Machine-learning estimates, not calculations

formula  symmetry  case  method  remark  result
AlAs (aluminum arsenide)  -  C_Al-Cl_As associate  surrogate HSE06 hybrid DFT  shallow levels aren't counted  (2+/3+) triple donor level above the valence band 0.32 eV
alpha-alumina  -  Fe_Al-Y_Al associate  estimated HSE06 hybrid DFT  -  binding energy for n-type limit, E_F = E_c (energy cost of separating the pair) 0.42 eV
β-Ga2O3  C2/m  Na on Ga's site next to interstitial F  estimated HSE06 hybrid DFT  shallow levels aren't counted  (0/+) donor level above the valence band 0.67 eV
α-quartz silica  -  P_Si-K_i associate  ML-predicted HSE06 hybrid DFT  shallow levels aren't counted  (2-/0) transition level above the valence band 7.41 eV
beta-silicon nitride  P6_3/m  B_Si-Se_N associate  ML-estimated HSE06 hybrid DFT  -  binding energy for E_F = E_v + E_g/2 (energy cost of separating the pair) 1.69 eV
HfZrO4  Pc  Zn on Hf's site next to interstitial C, an ordered alloy  ML-estimated HSE06 hybrid DFT  shallow levels aren't counted  (2+/4+) transition level above the valence band 0.43 eV
4H-SiC  P63mc  Ti on C's site next to Zn on Si's site  ML-HSE06 hybrid DFT  shallow levels aren't counted  (2-/-) double acceptor level above the valence band 2.34 eV
HfO2  Pca21  Lu on Hf's site next to a vacancy of Hf  ML-HSE06 hybrid DFT  -  binding energy for neutral defects (energy cost of separating the pair) 0.83 eV
zinc-blende ZnS  F-43m  W on Zn's site next to a vacancy of Zn  ML-HSE06 hybrid DFT  -  binding energy for (W_Zn-V_Zn)′′ from W_Zn^× + V_Zn′′ (energy cost of separating the pair) 0.23 eV
GaN (gallium nitride)  -  Li_Ga-Na_i associate  ML-predicted HSE06 hybrid DFT  -  binding energy for (Li_Ga-Na_i)^× from Li_Ga′ + Na_i^• (energy cost of separating the pair) 1.12 eV
anatase TiO2  I41/amd  C on O's site next to interstitial Li  ML-estimated HSE06 hybrid DFT  -  binding energy for neutral defects (energy cost of separating the pair) 0.69 eV
Si (silicon)  -  Se_Si-Fe_i associate  ML-estimated HSE06 hybrid DFT  -  binding energy for (Se_Si-Fe_i)^•• from Se_Si^• + Fe_i^• (energy cost of separating the pair) 0.16 eV
zinc-blende GaP  F-43m  C on P's site next to N on P's site  estimated HSE06 hybrid DFT  -  binding energy for p-type limit, E_F = E_v (energy cost of separating the pair) -0.04 eV
ZnO (zinc oxide)  -  Mg_Zn-N_O associate  ML-predicted HSE06 hybrid DFT  shallow levels aren't counted  (0/3+) transition level above the valence band 0.45 eV
ceria (CeO2)  Fm-3m  C on O's site next to Hf on Ce's site  estimated HSE06 hybrid DFT  -  binding energy for (C_O-Hf_Ce)′′ from C_O′′ + Hf_Ce^× (energy cost of separating the pair) 0.42 eV
InP (indium phosphide)  -  potassium interstitial migration, +1 charge state  ML-HSE06 hybrid DFT  -  migration barrier 1.18 eV